At the ML-r2SCAN+rVV10 shifted to the HSE06 gap level, Ca2ZnBi2 (P21/c) shows a theoretical maximum power conversion efficiency of a 0.5 μm thick solar cell from direct absorption of 13 %.
At the ML-r2SCAN+rVV10 shifted to the HSE06 gap level, Mg$_3$ZrS$_5$ (Pm, monoclinic) shows a theoretical maximum power conversion efficiency of a 0.5 μm thick solar cell from direct absorption of 14 %.
At the ML-r2SCAN+rVV10 shifted to the HSE06 gap level, YAgGe$_2$Se$_4$ (Cc, monoclinic) shows a theoretical maximum power conversion efficiency of a 0.5 μm thick solar cell from direct absorption of 23 %.
According to ML-r2SCAN+U+rVV10 shifted to the HSE06 gap, CsBa2Ti2F11 (I-4m2) has a theoretical maximum power conversion efficiency of a 0.5 μm thick solar cell from direct absorption of 1 %.
According to ML-r2SCAN+rVV10 shifted to the HSE06 gap, CuSiH$_2$Se$_2$ (C2/m, monoclinic) has a theoretical maximum power conversion efficiency of a 0.5 μm thick solar cell from direct absorption of 15 %.
At the ML-r2SCAN shifted to the HSE06 gap level, Pa2WO8 (C2/m) shows a theoretical maximum power conversion efficiency of a 0.5 μm thick solar cell from direct absorption of 0 %.
At the ML-r2SCAN shifted to the HSE06 gap with spin–orbit coupling level, Fr2SrCdAt6 (P21/c) shows a theoretical maximum power conversion efficiency of a 0.5 μm thick solar cell from direct absorption of 20 %.
At the ML-r2SCAN+rVV10 shifted to the HSE06 gap level, AgBiSnSe$_4$ (I-4, tetragonal) shows a theoretical maximum power conversion efficiency of a 0.5 μm thick solar cell from direct absorption of 22 %.
According to ML-r2SCAN+rVV10 shifted to the HSE06 gap, Cs$_2$TcCl$_2$F$_4$ (C2/m, monoclinic) has a theoretical maximum power conversion efficiency of a 0.5 μm thick solar cell from direct absorption of 0 %.
At the ML-r2SCAN shifted to the HSE06 gap level, NiSnO3 (Pnma) shows a theoretical maximum power conversion efficiency of a 0.5 μm thick solar cell from direct absorption of 1 %.
According to ML-r2SCAN shifted to the HSE06 gap, LiCuZrS$_3$ (Cmcm, orthorhombic) has a theoretical maximum power conversion efficiency of a 0.5 μm thick solar cell from direct absorption of 28 %.
At the ML-r2SCAN+rVV10 shifted to the HSE06 gap level, C$_{48}$H$_{26}$S$_2$ (C2, monoclinic) shows a theoretical maximum power conversion efficiency of a 0.5 μm thick solar cell from direct absorption of 13 %.